{"formula": "Pb3Lu in contact with a-HfO2", "xc": "ML-DFT-r2SCAN", "remark": "a learned potential made the glass", "work per unit area to separate the interface without relaxation [J m⁻²]": 1.49}
{"formula": "OsCo on amorphous ZrO2 with 4.5 O/nm² between them", "xc": "ML-DFT-r2SCAN", "remark": "a learned potential made the glass", "work per unit area to separate the interface without relaxation [J m⁻²]": 2.44}
{"formula": "crystalline RuAl in contact with a-Al2O3, interfacial oxygen 2 nm⁻²", "xc": "ML-DFT-r2SCAN", "remark": "a learned potential made the glass", "work per unit area to separate the interface without relaxation [J m⁻²]": 2.16}
{"formula": "largely disordered AuZr on amorphous Al2O3 with 2 O/nm² between them", "xc": "ML-DFT-r2SCAN", "remark": "a learned potential made the glass", "work per unit area to separate the interface without relaxation [J m⁻²]": 3.25}
{"formula": "largely disordered PbRh on amorphous ZrO2 with 2 O/nm² between them", "xc": "ML-DFT-r2SCAN", "remark": "a learned potential made the glass", "work per unit area to separate the interface without relaxation [J m⁻²]": 1.74}
{"formula": "Si3Pt in contact with a-SiO2", "xc": "ML-DFT-r2SCAN", "remark": "a learned potential made the glass", "work per unit area to separate the interface without relaxation [J m⁻²]": 0.92}
{"formula": "crystalline CrC in contact with a-ZrO2", "xc": "ML-DFT-r2SCAN", "remark": "a learned potential made the glass", "work per unit area to separate the interface without relaxation [J m⁻²]": 2.13}
{"formula": "crystalline ZnWN2 in contact with a-HfO2", "xc": "ML-DFT-r2SCAN", "remark": "a learned potential made the glass", "work per unit area to separate the interface without relaxation [J m⁻²]": 2.03}